Estimates, from a fitted model

ML-estimated band gap [eV]
Nb4CuPb2O13 is 2.2
Sn2SbS1.04Se0.96I3 is 1.6
KCd6PS9 is 2.6
La5P2Cl3O9 is 5.2
La0.6Gd0.4H2.9 is 2.2
Rb4HgI6 is 3.2
SrVBrO3 is 2.5
Li0.6Na0.4F is 11.8